Machine-learning estimates, not calculations

* FeNi(101)/Sr(0001): surrogate r2SCAN+rVV10 work of separation 2.1 J/m²